Machine-learning estimates, not calculations

Crystal	Method	Work of separation [J/m²]
P42/nmc ZrO2(100) on Fd-3m Ca2Ta2O7(110)	surrogate r2SCAN+rVV10	1.74